This document contains no calculations or measurements, only machine-learned estimates of what each named method would give. Some random noise has been added.

The ML-estimated r2SCAN data give the relaxed separation energy per unit area for Au(001) on α-MoB-type WB(112) with 9.1e14 atoms/cm² of F trapped beneath the film (remark: not checked against measurements) as 0.33 J/m².
The ML-estimated HSE06 functional places the neutral binding energy (referenced to the two isolated neutral defects, positive if pairing is favoured) for the 1NN complex of an interstitial Ni atom with Pd on a host lattice site in germanium at 1.3 eV.
Note on one C atom in an interstitial position as a nearest neighbour of the Hf-on-Ge substitution in SiGe, ordered as zinc blende (the real alloy is random) (remark: all defects neutral): pairwise binding energy with ML-estimated HSE06 is 2.5 eV.
As for an extra W atom between lattice sites bound to a dopant-vacancy complex of composition ZnV in silicon, the interstitial trapping energy (energy before capture minus energy after, neutral charge states throughout) with ML-estimated HSE06 comes out at about 2.7 eV.
